ML estimates for materials that may not exist:

Within ML-r²SCAN, a largely disordered AlLu/amorphous Al₂O₃ gate stack, interfacial oxygen 2 nm⁻² (remark: a learned potential made the glass) is found to have an unrelaxed work of separation of 3.55 J/m2.